Surrogate-model predictions for possibly hypothetical materials

With ML-DFT-HSE06, we obtain for SnHg₄IrF₁₆ (space group P2₁2₁2₁) a high-frequency relative permittivity of 2.73. With ML-DFT-r2SCAN, we obtain for BiInTe3 (space group Cmc21) a high-frequency relative permittivity of 13.4. Calculations on MgAu2O4 (space group I41/a) with ML-DFT-HSE06 yield a high-frequency relative permittivity of 6.01. Calculations on NiV2O4 (space group Imma) with ML-r2SCAN+U and HSE06 yield a high-frequency relative permittivity of 5.30. Calculations on YScSnTe4 (space group Pca21) with ML-DFT-r2SCAN yield a r2SCAN-calculated ε_inf of 12.5. Calculations on Lu₂Ge₂S₇ (space group P4₁2₁2) with ML-DFT-HSE06 yield a high-frequency relative permittivity of 5.70. Calculations on CuAl3Se5 (space group P1) with ML-DFT-r2SCAN yield a high-frequency relative permittivity of 6.09. Calculations on Ga2TeP4 (space group I4/m) with ML-DFT-HSE06 yield a high-frequency relative permittivity of 10.7. With ML-DFT-r2SCAN, we obtain for Mg2Sn2AsP3 (space group C2) a r2SCAN-calculated ε_inf of 8.5. Calculations on Cs₅SiAs₃ (space group Pnma) with ML-DFT-r2SCAN yield a r2SCAN-calculated ε_inf of 5.66. With ML-DFT-HSE06, we obtain for BaThSb2 (space group I41/amd) a high-frequency relative permittivity of 13.9. Calculations on C₈H₂O₃Cl₂ (space group C2/c) with ML-r2SCAN+U and PBEsol+U yield a high-frequency relative permittivity of 3.24. With ML-DFT-r2SCAN, we obtain for La₂TeS₂ (space group Immm) a r2SCAN-calculated ε_inf of 5.90. With ML-HSE06, on the structure from r2SCANh, we obtain for PrSnO₃Cl (space group C2/m) an ion-clamped dielectric constant from the HSE06 hybrid functional of 3.52. Calculations on MgCoAlTe₃Se (space group P1) with ML-r2SCAN and r2SCAN+rVV10 yield a high-frequency relative permittivity of 9.1. Calculations on Ba₂Sn₃O₈ (space group C2/m) with ML-DFT-HSE06 yield a high-frequency relative permittivity of 3.35. Calculations on MgGeGaF6 (space group P-31c) with ML-DFT-HSE06 yield a high-frequency relative permittivity of 2.56. With ML-DFT-HSE06, we obtain for Ca₂In₂S₅ (space group P-3m1) a high-frequency relative permittivity of 4.94. With ML-r2SCANh, we obtain for C₁₂H₁₅NO₆ (space group P2₁) a high-frequency relative permittivity of 2.56. Calculations on Be₂Zn₆TeO₁₁ (space group I4/mmm) with ML-DFT-HSE06 yield a high-frequency relative permittivity of 3.78. With ML-DFT-HSE06, we obtain for AgZnAlS3 (space group Cm) a high-frequency relative permittivity of 5.08. With ML-DFT-HSE06, we obtain for TaFeAs (space group F-43m) a high-frequency relative permittivity of 17.3. With ML-DFT-r2SCAN, we obtain for TaV₃O₁₀ (space group P-4m2) a r2SCAN-calculated ε_inf of 5.43. Calculations on LuBr₃ (space group P6₃/mmc) with ML-DFT-r2SCAN yield a r2SCAN-calculated ε_inf of 3.36. Calculations on VH₄Sc(CO₃)(OH)₂ (space group Pnma) with ML-r2SCAN and r2SCAN+rVV10 yield a high-frequency relative permittivity of 3.06. With ML-r2SCAN+U and HSE06, we obtain for MnFeO₃ (space group P1) a high-frequency relative permittivity of 6.43. With ML-DFT-r2SCAN, we obtain for BeSiN₂ (space group I-42d) a r2SCAN-calculated ε_inf of 4.31. With ML-DFT-r2SCAN, we obtain for Nd₄PdO₇ (space group P-1) a high-frequency relative permittivity of 5.07. With ML-DFT-r2SCAN, we obtain for BaLa(O2)2 (space group C2/m) a high-frequency relative permittivity of 3.92. With ML-DFT-HSE06, we obtain for Mg₂VSeO₆ (space group P-1) a high-frequency relative permittivity of 3.67. With ML-DFT-r2SCAN, we obtain for CuInSiSe₄ (space group I-4) a r2SCAN-calculated ε_inf of 7.49. With ML-DFT-r2SCAN, we obtain for LiAsTeO₆ (space group P4₂nm) a r2SCAN-calculated ε_inf of 4.19.